# Properties predicted by machine learning (not first-principles results)

We ran ML-r2SCAN+rVV10 on tetragonal AlGeBi2Se2I4Br3 (space group I-4c2) and found that its electron band mass is 0.45 m0.
We ran ML-r2SCAN+U on monoclinic Nb4Co3Ni3O16 (space group P21/c) and found that its electron band mass is 7.3 m0.
We ran ML-r2SCAN on Cs4CuAgAs2 (space group P-42m) and found that its electron band mass is 0.44 m0.
We ran ML-r2SCAN on monoclinic Li3Ce2YTe6 (space group C2/m) and found that its electron band mass is 0.98 m0.